{"compound": "non-crystalline 81.7SiO2·14.8Al2O3·3.6B2O3", "method": "ML-r2SCAN+rVV10", "remark": "a learned potential made the glass", "average bond length [Å]": 1.641}
{"compound": "amorphous Si82H18 at 2.268 g/cm³", "method": "ML-r2SCAN+rVV10", "remark": "a learned potential made the glass", "average bond length [Å]": 2.338}
{"compound": "amorphous Ti40Zr39Si21", "method": "ML-r²SCAN", "remark": "a learned potential made the glass", "average bond length [Å]": 2.987}
{"compound": "amorphous C51H12Zn37 (2.512 g/cc)", "method": "ML-r2SCAN+rVV10", "remark": "a learned potential made the glass", "average bond length [Å]": 1.887}
{"compound": "amorphous B–C–H (41 at.% B, 19 at.% C and 40 at.% H, 2.160 g/cc)", "method": "ML-r2SCAN+rVV10", "remark": "a learned potential made the glass", "average bond length [Å]": 1.685}
{"compound": "amorphous Hf0.47Al0.42La0.11O1.735", "method": "ML-r2SCAN+rVV10", "remark": "a learned potential made the glass", "average bond length [Å]": 2.064}
{"compound": "amorphous Nb0.96Hf0.04O2.48", "method": "ML-r2SCAN+rVV10", "remark": "a learned potential made the glass", "average bond length [Å]": 1.964}
{"compound": "amorphous Mo85W15", "method": "ML-r²SCAN", "remark": "a learned potential made the glass", "average bond length [Å]": 2.888}
{"compound": "amorphous B12C88 (3.028 g/cc)", "method": "ML-r2SCAN+rVV10", "remark": "a learned potential made the glass", "average bond length [Å]": 1.539}
{"compound": "amorphous KWOxNy (K:W = 80:20, O:N = 84:16)", "method": "ML-r2SCAN+rVV10", "remark": "a learned potential made the glass", "average bond length [Å]": 2.699}
{"compound": "amorphous Hf0.53Sr0.32Zr0.15O1.68", "method": "ML-r2SCAN+rVV10", "remark": "a learned potential made the glass", "average bond length [Å]": 2.262}
{"compound": "amorphous Hf42Si39La10Nb9 oxide", "method": "ML-r2SCAN+rVV10", "remark": "a learned potential made the glass", "average bond length [Å]": 2.004}
{"compound": "amorphous AlBZrOxNy (Al:B:Zr = 55:34:11, O:N = 71:29)", "method": "ML-r2SCAN+rVV10", "remark": "a learned potential made the glass", "average bond length [Å]": 1.784}
{"compound": "amorphous SiGeOxNy (Si:Ge = 62:38, O:N = 89:11)", "method": "ML-r2SCAN+rVV10", "remark": "a learned potential made the glass", "average bond length [Å]": 1.696}
{"compound": "amorphous Zn0.78In0.14W0.08O1.23", "method": "ML-r2SCAN+rVV10", "remark": "a learned potential made the glass", "average bond length [Å]": 2.006}
{"compound": "amorphous SiGaOxNy (Si:Ga = 67:33, O:N = 55:45)", "method": "ML-r2SCAN+rVV10", "remark": "a learned potential made the glass", "average bond length [Å]": 1.776}
{"compound": "amorphous Ta0.7Zr0.18La0.12O2.29", "method": "ML-r2SCAN+rVV10", "remark": "a learned potential made the glass", "average bond length [Å]": 2.081}
{"compound": "amorphous Ag54Al34Zn12 oxide", "method": "ML-r2SCAN+rVV10", "remark": "a learned potential made the glass", "average bond length [Å]": 2.162}
{"compound": "amorphous Al61Hf21Sr18 oxide", "method": "ML-r2SCAN+rVV10", "remark": "a learned potential made the glass", "average bond length [Å]": 2.066}
{"compound": "amorphous Ga0.44Al0.34Ta0.22O1.72", "method": "ML-r2SCAN+rVV10", "remark": "a learned potential made the glass", "average bond length [Å]": 1.882}
{"compound": "amorphous Hf48O28Si24 (2.379 g/cc)", "method": "ML-r2SCAN+rVV10", "remark": "a learned potential made the glass", "average bond length [Å]": 2.272}
{"compound": "amorphous Co41Mn47P12", "method": "ML-r²SCAN", "remark": "a learned potential made the glass", "average bond length [Å]": 2.604}
{"compound": "amorphous Si0.52Al0.38Ca0.1O1.71", "method": "ML-r2SCAN+rVV10", "remark": "a learned potential made the glass", "average bond length [Å]": 1.797}
{"compound": "amorphous Al18Cu40Ir21P21", "method": "ML-r²SCAN", "remark": "a learned potential made the glass", "average bond length [Å]": 2.618}